Predictions of a model fitted to DFT (not first-principles results):

When Zn migration by the vacancy mechanism in ZnAl2O4 (Fd-3m) (charge: 2, path: the easiest) is calculated with ML-r²SCAN on a learned potential's paths, the diffusion energy barrier is 0.6 eV.
We ran ML-r²SCAN on a learned potential's paths on B<sub>i</sub> diffusion in B<sub>3</sub>PS<sub>3</sub> (C222<sub>1</sub>, orthorhombic) (ion charge: 1, path: the easiest) and found that its diffusion energy barrier is 0.8 eV.